Machine-learning estimates for possibly hypothetical materials

an ML model of a dielectric-dependent hybrid + spin-orbit coupling predicts that the interface of YScO3 with KSb0.5Nb0.5O3 on Ba0.5Sr0.5Sn0.25Ge0.75O3(001) (remark: this method failed a lab check) has a conduction-band offset (KNb0.5Sb0.5O3 minus YScO3) of -2.2 eV.
an ML model of a dielectric-dependent hybrid + spin-orbit coupling predicts that β-Al0.25In0.5Ga1.25O3/β-Al1.5In0.25Ga0.25O3 on β-Ga2O3(−201) (remark: this method failed a lab check) has a conduction-band offset (β-Al1.5In0.25Ga0.25O3 minus β-Al0.25In0.5Ga1.25O3) of 1.0 eV.
an ML model of a dielectric-dependent hybrid + spin-orbit coupling predicts that the interface of β-In0.25Al0.75GaO3 with β-In0.5Al0.5GaO3 on β-AlIn0.25Ga0.75O3(−201) (remark: this method failed a lab check) has a conduction-band offset (β-Al0.5In0.5GaO3 minus β-Al0.75In0.25GaO3) of -0.4 eV.
an ML model of a dielectric-dependent hybrid + spin-orbit coupling gives the interface of KTaO3 with PbZrO3 on KTaO3(001) (remark: this method failed a lab check) a conduction-band offset (PbZrO3 minus KTaO3) of 0.3 eV.
an ML model of a dielectric-dependent hybrid + spin-orbit coupling predicts that the interface of LaAlO3 with BaTi0.5Sn0.5O3 on PbSnO3(001) (remark: this method failed a lab check) has a conduction-band offset (BaSn0.5Ti0.5O3 minus LaAlO3) of -0.5 eV.
an ML model of a dielectric-dependent hybrid + spin-orbit coupling gives the interface of β-Al1.25In0.5Ga0.25O3 with β-Al1.25In0.25Ga0.5O3 on β-Al1.25Ga0.75O3(001) (remark: this method failed a lab check) a conduction-band offset (β-Al1.25In0.25Ga0.5O3 minus β-Al1.25In0.5Ga0.25O3) of 0.3 eV.
an ML model of a dielectric-dependent hybrid + spin-orbit coupling gives the interface of PbTiO3 with KNbO3 on LaAl0.75Ga0.25O3(001) (remark: this method failed a lab check) a conduction-band offset (KNbO3 minus PbTiO3) of -0.6 eV.
an ML model of a dielectric-dependent hybrid + spin-orbit coupling predicts that the interface of β-Al0.5In0.25Ga1.25O3 with β-AlGaO3 on β-Al0.25Ga1.75O3(010) (remark: this method failed a lab check) has a conduction-band offset (β-AlGaO3 minus β-Al0.5In0.25Ga1.25O3) of 0.9 eV.
an ML model of a dielectric-dependent hybrid + spin-orbit coupling predicts that the interface of Sr0.5Pb0.5Zr0.75Hf0.25O3 with AgNbO3 on BaTiO3(001) (remark: this method failed a lab check) has a conduction-band offset (AgNbO3 minus Sr0.5Pb0.5Zr0.75Hf0.25O3) of -1.9 eV.
an ML model of a dielectric-dependent hybrid + spin-orbit coupling predicts that the interface of PbZrO3 with KNb0.5Ta0.5O3 on SrHf0.25Ti0.75O3(001) (remark: this method failed a lab check) has a conduction-band offset (KTa0.5Nb0.5O3 minus PbZrO3) of -0.9 eV.
an ML model of a dielectric-dependent hybrid + spin-orbit coupling gives the interface of Ba0.5Sr0.5Hf0.5Ti0.5O3 with Na0.5K0.5TaO3 on La0.5Y0.5Ga0.25Sc0.75O3(001) (remark: this method failed a lab check) a conduction-band offset (K0.5Na0.5TaO3 minus Ba0.5Sr0.5Hf0.5Ti0.5O3) of -0.6 eV.
an ML model of a dielectric-dependent hybrid + spin-orbit coupling predicts that the interface of LaSc0.75Al0.25O3 with YScO3 on KTaO3(001) (remark: this method failed a lab check) has a conduction-band offset (YScO3 minus LaAl0.25Sc0.75O3) of 0.3 eV.
an ML model of a dielectric-dependent hybrid + spin-orbit coupling predicts that the interface of β-Ga1.25Al0.75O3 with β-Ga0.75Al1.25O3 on β-Ga2O3(001) (remark: this method failed a lab check) has a conduction-band offset (β-Al1.25Ga0.75O3 minus β-Al0.75Ga1.25O3) of 0.5 eV.
an ML model of a dielectric-dependent hybrid + spin-orbit coupling predicts that the interface of β-Al0.25In0.25Ga1.5O3 with β-AlGa0.75In0.25O3 on β-Ga2O3(−201) (remark: this method failed a lab check) has a conduction-band offset (β-AlIn0.25Ga0.75O3 minus β-Al0.25In0.25Ga1.5O3) of 0.5 eV.
an ML model of a dielectric-dependent hybrid + spin-orbit coupling gives the interface of β-Ga1.5Al0.5O3 with β-Ga1.5In0.5O3 on β-Al0.25In0.25Ga1.5O3(010) (remark: this method failed a lab check) a conduction-band offset (β-In0.5Ga1.5O3 minus β-Al0.5Ga1.5O3) of -0.9 eV.
an ML model of a dielectric-dependent hybrid + spin-orbit coupling gives the interface of KNbO3 with PbZrO3 on GdScO3(001) (remark: this method failed a lab check) a conduction-band offset (PbZrO3 minus KNbO3) of 1.2 eV.
an ML model of a dielectric-dependent hybrid + spin-orbit coupling predicts that the interface of LaScO3 with BiLuO3 on PbHf0.75Sn0.25O3(001) (remark: this method failed a lab check) has a conduction-band offset (BiLuO3 minus LaScO3) of -1.5 eV.
an ML model of a dielectric-dependent hybrid + spin-orbit coupling gives the interface of β-In0.5Al0.5GaO3 with β-Ga1.5Al0.5O3 on β-AlIn0.25Ga0.75O3(001) (remark: this method failed a lab check) a conduction-band offset (β-Al0.5Ga1.5O3 minus β-Al0.5In0.5GaO3) of 0.5 eV.
an ML model of a dielectric-dependent hybrid + spin-orbit coupling gives the interface of β-Al1.25In0.25Ga0.5O3 with β-Al0.5In0.25Ga1.25O3 on β-Ga2O3(010) (remark: this method failed a lab check) a conduction-band offset (β-Al0.5In0.25Ga1.25O3 minus β-Al1.25In0.25Ga0.5O3) of -0.5 eV.
an ML model of a dielectric-dependent hybrid + spin-orbit coupling predicts that the interface of PbGeO3 with LaAlO3 on SrTiO3(001) (remark: this method failed a lab check) has a conduction-band offset (LaAlO3 minus PbGeO3) of 3.8 eV.
an ML model of a dielectric-dependent hybrid + spin-orbit coupling gives the interface of SrSn0.75Zr0.25O3 with SrZrO3 on SrZr0.25Sn0.75O3(001) (remark: this method failed a lab check) a conduction-band offset (SrZrO3 minus SrZr0.25Sn0.75O3) of 0.7 eV.
an ML model of a dielectric-dependent hybrid + spin-orbit coupling gives the interface of BiAlO3 with Ba0.5Pb0.5Zr0.5Ge0.5O3 on La0.5Y0.5ScO3(001) (remark: this method failed a lab check) a conduction-band offset (Ba0.5Pb0.5Zr0.5Ge0.5O3 minus BiAlO3) of 1.6 eV.
an ML model of a dielectric-dependent hybrid + spin-orbit coupling predicts that Ba0.5Sr0.5HfO3/Ba0.5Sr0.5Zr0.75Sn0.25O3 on K0.5Ag0.5NbO3(001) (remark: this method failed a lab check) has a conduction-band offset (Ba0.5Sr0.5Zr0.75Sn0.25O3 minus Ba0.5Sr0.5HfO3) of 0.1 eV.
an ML model of a dielectric-dependent hybrid + spin-orbit coupling gives NaTaO3/YGa0.25Lu0.75O3 on La0.5Y0.5ScO3(001) (remark: this method failed a lab check) a conduction-band offset (YGa0.25Lu0.75O3 minus NaTaO3) of 2.3 eV.
an ML model of a dielectric-dependent hybrid + spin-orbit coupling gives SrZr0.25Hf0.75O3/La0.5Y0.5ScO3 on SrTiO3(001) (remark: this method failed a lab check) a conduction-band offset (La0.5Y0.5ScO3 minus SrZr0.25Hf0.75O3) of 0.7 eV.
an ML model of a dielectric-dependent hybrid + spin-orbit coupling gives the interface of LaAlO3 with AgSbO3 on LaScO3(001) (remark: this method failed a lab check) a conduction-band offset (AgSbO3 minus LaAlO3) of -3.5 eV.
an ML model of a dielectric-dependent hybrid + spin-orbit coupling predicts that the interface of BaTi0.75Sn0.25O3 with Ba0.5Sr0.5Zr0.5Ge0.5O3 on AgTa0.75Nb0.25O3(001) (remark: this method failed a lab check) has a conduction-band offset (Ba0.5Sr0.5Zr0.5Ge0.5O3 minus BaSn0.25Ti0.75O3) of 2.7 eV.
an ML model of a dielectric-dependent hybrid + spin-orbit coupling gives the interface of Ag0.5Na0.5NbO3 with K0.5Ag0.5Ta0.25Nb0.75O3 on BaSnO3(001) (remark: this method failed a lab check) a conduction-band offset (K0.5Ag0.5Ta0.25Nb0.75O3 minus Na0.5Ag0.5NbO3) of 0.0 eV.
an ML model of a dielectric-dependent hybrid + spin-orbit coupling gives the interface of β-Ga1.5Al0.5O3 with β-Ga1.5In0.5O3 on β-Al0.75Ga1.25O3(−201) (remark: this method failed a lab check) a conduction-band offset (β-In0.5Ga1.5O3 minus β-Al0.5Ga1.5O3) of -0.6 eV.
an ML model of a dielectric-dependent hybrid + spin-orbit coupling predicts that the interface of Bi0.5La0.5ScO3 with LaLu0.25Al0.75O3 on SrHf0.75Ti0.25O3(001) (remark: this method failed a lab check) has a conduction-band offset (LaAl0.75Lu0.25O3 minus La0.5Bi0.5ScO3) of 1.7 eV.
an ML model of a dielectric-dependent hybrid + spin-orbit coupling gives the interface of KSb0.75Nb0.25O3 with BaHf0.25Zr0.75O3 on BaSnO3(001) (remark: this method failed a lab check) a conduction-band offset (BaZr0.75Hf0.25O3 minus KNb0.25Sb0.75O3) of 2.9 eV.
an ML model of a dielectric-dependent hybrid + spin-orbit coupling gives K0.5Ag0.5SbO3/SrHfO3 on La0.5Bi0.5AlO3(001) (remark: this method failed a lab check) a conduction-band offset (SrHfO3 minus K0.5Ag0.5SbO3) of 3.9 eV.